Ir2InSb (space group P21/c); ML-HSE06; estimated band gap 0.00 eV
fcc Cu(111)/cuprite Cu2O(110) stack; ML-r²SCAN+rVV10 (remark: this method failed a lab check); work of separation 1.96 J/m²
a-Te0.59Nb0.34Ta0.07O2.205; ML-r²SCAN+rVV10 (remark: a learned potential made the glass); density 5.32 g/cm³
amorphous In2O3–SnO2–MgO (39.9 mol% In2O3, 33.6 mol% SnO2, 26.6 mol% MgO); ML-r²SCAN+rVV10 (remark: a learned potential made the glass); density 6.31 g/cm³
K2ZrTe3 (space group C2/m); ML-r²SCAN+rVV10; hole mass 0.64 m_e
a-Si0.84Ti0.11Ta0.05O2.025; ML-HSE06 (remark: a learned potential made the glass); estimated gap with tail states 5.30 eV
Rh2Zr (space group Pnma), V_Zr^{×} defect, Zr-rich growth conditions; ML-r²SCAN; defect formation energy 4.41 eV
tetragonal ZrSiSe(001) contact on orthorhombic GeAsSe(001); ML-r²SCAN+rVV10 with HSE06 band edges (remark: this method failed a lab check); electron barrier 1.05 eV
MoGa2 (space group I4/mmm), gallium vacancy diffusion, path: the easiest; ML-r²SCAN on a learned potential's paths; migration barrier 0.51 eV
In6TeO12 (space group R-3), interstitial H; ML-HSE06 (remark: further charges may be stable); transition level above valence band (+1/0) 2.88 eV
CaCu5-type YCo5(0001) contact on trigonal CaMg2As2(0001); ML-r²SCAN+rVV10 with HSE06 band edges (remark: this method failed a lab check); electron barrier 0.69 eV
Sn4Zr3TiO12 (space group Cm); ML-r²SCAN; shear modulus 41.4 GPa
Ba3Sr3P4O16 (space group R3); ML-HSE06; electronic permittivity 2.78
Mg2NiSi (space group P63/mmc); ML-r²SCAN; estimated band gap 0.00 eV
Fe3AlN4 (space group Cm), Fe_i defect, in the growth limit that most favours this defect; ML-r²SCAN with HSE06 band edges (remark: further charges may be stable); formation energy with Fermi level in mid gap 3.24 eV
amorphous Ge55Ga24Se21; ML-r²SCAN+rVV10 (remark: a learned potential made the glass); density 5.13 g/cm³